{"compound": "SrLa2Si3O10", "space_group": "P-1", "system": "La on Sr's site", "method": "ML-DD-RSH-CAM", "remark": "further charges may be stable", "E(0/1+) - E_VBM [eV]": 7.25}
{"compound": "AgAlS2", "space_group": "I-42d, #122", "system": "Cl_S", "method": "ML-r2SCAN with HSE06 band edges", "remark": "further charges may be stable", "E(0/1+) - E_VBM [eV]": 3.05}
{"compound": "BaSr3O4", "space_group": "Cmmm, #65", "system": "Sn_Ba", "method": "ML-r2SCAN with HSE06 band edges", "remark": "further charges may be stable", "E(0/1+) - E_VBM [eV]": 2.21}
{"compound": "Mg2NbN3", "space_group": "C2/c, #15", "system": "W_Nb", "method": "ML-HSE06", "remark": "further charges may be stable", "E(0/1+) - E_VBM [eV]": 2.05}